According to an ML model of the study of adsorption in HSE06 (starting from r²SCAN's structures), the Na2Se3(021) surface (space group #12) has an energy of adsorption of CH3 from the Heyd–Scuseria–Ernzerhof (HSE06) functional of 1.29 eV.
According to an ML model of the study of adsorption in HSE06 (starting from r²SCAN's structures), the ScIn3Te2(110) surface (space group #115) has a HSE06 adsorption energy of S of -1.14 eV.
At the ML-RPBE level, the (11-21) surface of ThIrSn (space group P-62m) shows an E_ads of CO (RPBE) of -1.50 eV.
At the ML model of the study of adsorption in HSE06 (starting from r²SCAN's structures) level, the GaB26As27(010) surface (space group #19) shows an energy of adsorption of CO from the Heyd–Scuseria–Ernzerhof (HSE06) functional of -0.96 eV.
According to ML-RPBE, the Y6AuBi2(11-21) surface (space group #189) has a H adsorption energy (RPBE) of -1.03 eV.
According to ML-r2SCAN, the C15H13N3O2S(111) surface (space group #14) has a F adsorption energy (r2SCAN) of 0.25 eV.
According to ML-RPBE, the GdSc2N3(01-11) surface (space group #164) has a C adsorption energy (RPBE) of 3.08 eV.
According to ML-RPBE, the Ca6Pd5Zn(011) surface (space group #71) has an E_ads of CH3 (RPBE) of 0.66 eV.
According to ML-RPBE, the (10-1) surface of LiSc3Bi4O10 (space group Cc) has a H adsorption energy (RPBE) of -0.19 eV.
According to an ML model of the study of adsorption in HSE06+D4 (starting from r²SCAN's structures), the TbIrZn3(110) surface (space group #221) has a ΔE_S* (HSE06+D4) of -2.62 eV.
At the ML-r2SCAN level, the (0001) surface of Zn3H2Al (space group P-6m2) shows a H adsorption energy (r2SCAN) of 0.24 eV.
According to ML-RPBE, the Zn9FeCo9Ni2(132) surface (space group #25) has a N adsorption energy (RPBE) of -0.22 eV.
According to an ML model of the study of adsorption in HSE06+D4 (starting from r²SCAN's structures), the Ra8Au2Sb(51-1) surface (space group #12) has a ΔE_S* (HSE06+D4) of -3.02 eV.
According to an ML model of the study of adsorption in HSE06 (starting from r²SCAN+rVV10's structures), the MgBeSe2(112) surface (space group #115) has an energy of adsorption of CO from the Heyd–Scuseria–Ernzerhof (HSE06) functional of -0.56 eV.
According to ML-r2SCAN, the Cr2Pt(100) surface (space group #227) has a S adsorption energy (r2SCAN) of -2.78 eV.
At the ML-RPBE level, the GdNiAs(10-11) surface (space group #187) shows a H adsorption energy (RPBE) of -0.92 eV.